Properties predicted by machine learning for known or invented materials (not calculations).

Compound; Space group; System; Theory; Surface energy γ [J m-2]
hexagonal KTh₅; P6/mmm; (303̄1) surface; ML-r²SCAN; 0.77